Surrogate-model predictions for real and hypothetical materials.

ML-r²SCAN+rVV10 with HSE06 band edges predicts that Fm-3m ErSb(100) on P42/nmc TiO2(100) (remark: this method failed a lab check; 4f levels left out) has an n-SBH of 0.47 eV.
ML-r²SCAN+rVV10 with HSE06 band edges gives Fm-3m Pt(100) on Pnma PdF2(001), fit 3 (remark: this method failed a lab check) an n-SBH of 1.49 eV.
ML-r²SCAN+rVV10 with HSE06 band edges predicts that P63/mmc Ti3AlC2(0001) on Pm-3m BaZrO3(100), fit 2 (remark: this method failed a lab check) has an n-SBH of 0.34 eV.
ML-r²SCAN+rVV10 with HSE06 band edges gives P-3m1 TiTe2(0001) on P41212 SiO2(101) (remark: this method failed a lab check) an n-SBH of 2.98 eV.
ML-r²SCAN+rVV10 with HSE06 band edges predicts that Im-3m Ta(110) on Fm-3m K2PdCl6(111) (remark: this method failed a lab check) has an n-SBH of 0.19 eV.
ML-r²SCAN+rVV10 with HSE06 band edges gives TaON(100) with an AlB2-type YSi₂(101̄0) overlayer (remark: this method failed a lab check) an n-SBH of 0.34 eV.
ML-r²SCAN+rVV10 with HSE06 band edges predicts that Fm-3m Ni(110) on F-43m BeTe(110) (remark: this method failed a lab check) has an n-SBH of 1.45 eV.
ML-r²SCAN+rVV10 with HSE06 band edges gives KNiF₃(100) with an α-W(110) overlayer (remark: this method failed a lab check) an n-SBH of 2.87 eV.
ML-r²SCAN+rVV10 with HSE06 band edges gives Fm-3m Ag(111) on P3121 GeO2(10-10) (remark: this method failed a lab check) an n-SBH of 2.19 eV.
ML-r²SCAN+rVV10 with HSE06 band edges gives Pbcn W2C(101) on Pmc21 AlInP2(110) [wurtzite (10-10)], fit 3 (remark: this method failed a lab check) an n-SBH of 0.98 eV.
ML-r²SCAN+rVV10 with HSE06 band edges gives BeTe(110) with a Nb₄AlC₃(0001) overlayer (remark: this method failed a lab check) an n-SBH of 1.00 eV.
ML-r²SCAN+rVV10 with HSE06 band edges predicts that K₂PtCl₆(111) with a MnPt(110) overlayer (remark: this method failed a lab check) has an n-SBH of 0.53 eV.
ML-r²SCAN+rVV10 with HSE06 band edges predicts that HfS₃(001) with a Mo₃B₂(201) overlayer (remark: this method failed a lab check) has an n-SBH of 0.21 eV.
ML-r²SCAN+rVV10 with HSE06 band edges gives rhombohedral BaTiO₃(112̄0) with a SrMg(100) overlayer (remark: this method failed a lab check) an n-SBH of 0.21 eV.
ML-r²SCAN+rVV10 with HSE06 band edges gives CaSb₂O₆(101̄2) with a NiAl(111) overlayer (remark: this method failed a lab check) an n-SBH of 0.37 eV.
ML-r²SCAN+rVV10 with HSE06 band edges gives AgInS₂(101) with a LaSb(100) overlayer (remark: this method failed a lab check) an n-SBH of 0.17 eV.